formula & space group & case & functional & E_vac − E_VBM [eV] \\
\hline
Na₄TlY₃O₈ (101̄7) surface & R3̄m & from the bulk band edges & ML-HSE06 & 5.40 \\
SrSn₂ (001) surface & Pnma & from the bulk band edges & ML-HSE06 & 3.40 \\
Rb2TeCl6 & Fm-3m & (211) surface, from the bulk band edges & ML-HSE06 & 6.79 \\
In2SnTe & I-42d & (102) surface, from the bulk band edges & ML-r2SCAN+rVV10 & 4.64 \\
InOF (101̄1) surface & R3̄m & from the bulk band edges & ML-HSE06 & 8.86 \\
ThSnO₄ (110) surface & I4₁/a & from the bulk band edges & ML-HSE06 & 7.69 \\
Ca3P3N7 & P3 & (01-12) surface, from the bulk band edges & ML-HSE06 & 5.23 \\
Na₂Li₃EuAl₃Zn₂H₂₀ (100) surface & Pbam & from the bulk band edges & ML-r2SCAN & 3.18 \\
ScTe₂ (201) surface & C2/m & from the bulk band edges & ML-r2SCAN & 5.22 \\
FeNb2O4 & Pbcm & (001) surface, from the bulk band edges & ML-r2SCAN & 4.12 \\
NiAl₂GeO₆ (120) surface & Pna2₁ & from the bulk band edges & ML-HSE06 & 8.12 \\
Sr₂Cu₂ZnO₂Se₂ (001) surface & I4/mmm & from the bulk band edges & ML-r2SCAN & 4.69 \\
Tl₃GeF₇ (100) surface & P4/mbm & from the bulk band edges & ML-r2SCAN & 6.46 \\
Sr₃ZrSe₅ (101̄) surface & P2₁/c & from the bulk band edges & ML-HSE06 & 4.62 \\
Ba₃RhAsS₇ (001) surface & Pnma & from the bulk band edges & ML-HSE06 & 5.41 \\
GaInO4 & P2/c & (110) surface, from the bulk band edges & ML-HSE06 & 8.03 \\
ZnIn₂Ga₂O₇ (112̄0) surface & P6₃mc & from the bulk band edges & ML-r2SCAN & 6.40 \\
In₂SnS₃ (010) surface & P1̄ & from the bulk band edges & ML-HSE06 & 4.81 \\
CaTa4O11 & P6322 & (10-10) surface, from the bulk band edges & ML-HSE06 & 8.28 \\
Bi15ScZr8O40 & P1 & (2-10) surface, from the bulk band edges & ML-HSE06 & 6.12 \\
YScO₃ (101̄0) surface & P6₃cm & from the bulk band edges & ML-HSE06 & 5.96 \\
CdGe2O5 & P-1 & (001) surface, from the bulk band edges & ML-r2SCAN & 7.54 \\
Sr₂ZnB₆O₁₂ (1̄13) surface & P1̄ & from the bulk band edges & ML-HSE06 & 7.81 \\
P2O5 & P21/m & (001) surface, from the bulk band edges & ML-HSE06 & 10.87 \\
wurtzite-stannite Cu₂MnSiS₄ (010) surface & - & from the bulk band edges & ML-HSE06 & 5.90 \\
NaInW₂O₈ (010) surface & C2/c & from the bulk band edges & ML-r2SCAN & 7.35 \\
Tl₂Na(SeO₄)₂·6H₂O (100) surface & P2₁/c & from the bulk band edges & ML-HSE06 & 7.49 \\
PbIn₂S₄ (010) surface & Cmcm & from the bulk band edges & ML-HSE06 & 6.18 \\
AgMg₂AlSe₄ (111) surface & C2/c & from the bulk band edges & ML-r2SCAN & 5.63 \\
La₂O(CO₃)₂ (210) surface & P4₂/m & from the bulk band edges & ML-r2SCAN & 6.58 \\
Mo2Se3S & P-6m2 & (0001) surface, from the bulk band edges & ML-r2SCAN+rVV10 & 5.26 \\
Mg4Ga6O12Te & I-43m & (100) surface, from the bulk band edges & ML-r2SCAN & 7.19 \\